{"compound": "trigonal V4Pt2AuP", "space_group": "P-3m1, No. 164", "method": "ML-r2SCAN", "density [g cm⁻³]": 11.7}
{"compound": "LiFeS", "space_group": "Cmcm", "method": "ML-r2SCAN", "density [g cm⁻³]": 3.34}
{"compound": "triclinic SrCaBN2Cl", "space_group": "P-1, No. 2", "method": "ML-r2SCAN", "density [g cm⁻³]": 3.00}
{"compound": "tetragonal Ca5Cu3Ge2C5", "space_group": "P4/nmm, No. 129", "method": "ML-r2SCAN+rVV10", "density [g cm⁻³]": 3.83}
{"compound": "tetragonal VRuBi", "space_group": "P4/nmm, No. 129", "method": "ML-r2SCAN+rVV10", "density [g cm⁻³]": 10.6}
{"compound": "triclinic MgScBeZn2FeCl12", "space_group": "P-1, No. 2", "method": "ML-r2SCAN+rVV10", "density [g cm⁻³]": 2.77}
{"compound": "tetragonal Ti7Al2VNi2Ir4", "space_group": "P4/mbm, No. 127", "method": "ML-r2SCAN", "density [g cm⁻³]": 9.5}
{"compound": "tetragonal Ti4NiAu3", "space_group": "P4mm, No. 99", "method": "ML-r2SCAN", "density [g cm⁻³]": 10.9}
{"compound": "Sc8Pb2As", "space_group": "Immm", "method": "ML-r2SCAN", "density [g cm⁻³]": 5.56}
{"compound": "monoclinic Ca6GaRu2O12", "space_group": "C2/m, No. 12", "method": "ML-r2SCAN", "density [g cm⁻³]": 4.59}
{"compound": "orthorhombic Cr3InCu2Ge4B8S6", "space_group": "Pmm2, No. 25", "method": "ML-r2SCAN", "density [g cm⁻³]": 4.81}
{"compound": "BiScS3", "space_group": "Pnma", "method": "ML-r2SCAN+rVV10", "density [g cm⁻³]": 5.06}
{"compound": "orthorhombic Li2LaAlSe4", "space_group": "Ama2, No. 40", "method": "ML-r2SCAN", "density [g cm⁻³]": 4.32}
{"compound": "NaLa3SiS7", "space_group": "P63", "method": "ML-r2SCAN+D4", "density [g cm⁻³]": 4.17}
{"compound": "orthorhombic ZrCoGa3", "space_group": "Pnma, No. 62", "method": "ML-r2SCAN", "density [g cm⁻³]": 7.65}
{"compound": "orthorhombic Mn5In3", "space_group": "Cmmm, No. 65", "method": "ML-r2SCAN", "density [g cm⁻³]": 7.39}
{"compound": "monoclinic B12H10N2O4SZn", "space_group": "C2/c, No. 15", "method": "ML-r2SCAN+rVV10", "density [g cm⁻³]": 1.83}
{"compound": "Mn4Rh11H15", "space_group": "P-3m1", "method": "ML-r2SCAN", "density [g cm⁻³]": 8.65}
{"compound": "Cu2Sc2O5", "space_group": "P21/m", "method": "ML-r2SCAN+U", "density [g cm⁻³]": 4.78}
{"compound": "monoclinic Ti2Co3RuIn2", "space_group": "Cm, No. 8", "method": "ML-r2SCAN", "density [g cm⁻³]": 8.57}
{"compound": "trigonal HoLu3UC5", "space_group": "P-3m1, No. 164", "method": "ML-r2SCAN", "density [g cm⁻³]": 11.0}
{"compound": "orthorhombic SrTa8SnC7", "space_group": "Cmcm, No. 63", "method": "ML-r2SCAN", "density [g cm⁻³]": 12.3}
{"compound": "triclinic Cu2ScNbSi2O10", "space_group": "P-1, No. 2", "method": "ML-PBE0", "density [g cm⁻³]": 4.36}
{"compound": "orthorhombic Cu5SeS2", "space_group": "Pmn21, No. 31", "method": "ML-r2SCAN+rVV10", "density [g cm⁻³]": 6.10}